| Formula | Symmetry | Functional | Elastic constant C12 [GPa] |
|---|---|---|---|
| W2ReB6 | Cmcm | ML-DFT-r2SCAN | 181 |